Crystal; Symmetry; Functional; Remark; Result
I4/mmm Cs2HgO2(101) on Cm InGa3N4(010) [wurtzite (11-20)]; -; ML-r²SCAN+rVV10; this method failed a lab check; work of separation 0.65 J m⁻²
Sb(0001)/1L α-In2Se3 (octahedral In down); -; ML-r²SCAN+rVV10; -; Wad (unrelaxed) 0.29 J m⁻²
Ba1 Pb15 Se16; Im-3m, cubic; ML-r2SCAN; -; r2SCAN-calculated ε_inf 15.8
Br6 Mo1 O18 Rb2; Cm, monoclinic; ML-r2SCAN; -; ΔHf -0.42 eV per atom